About these data: all values are estimated by a machine-learned model of the named method and are neither calculated nor measured. Some random noise has been added.

ML-estimated r2SCAN segregation energy per dopant atom for interstitial Nb sitting between the Hf3Rh5 film and the Ge(001) surface (remark: an idealized interface): -2.42 eV.
Density functional theory with ML-estimated r2SCAN+rVV10 puts the impurity-modified work of separation for delafossite-type PtCoO2(01-12) coated with Ag(111), with an amount of F equivalent to 0.42 ML at the boundary (remark: this method has passed no lab check, and failed one on pairs that react) at about 1.8 J/m2.
The interface segregation energy for one Ni atom in an interstitial position at the plane of contact between Ga (α-gallium) and Si(001) (remark: an idealized interface), according to ML-estimated r2SCAN, is -1.84 eV.
Property: interfacial work of separation (both surfaces relaxed, impurity retained by the one that binds it more strongly); system: PtCoO2(01-12) (delafossite structure) covered first with O at 10.8 atoms per nm² and then with Al3Sc(111) (remark: not checked against measurements); ML-estimated r2SCAN value: 1.7 J/m2.
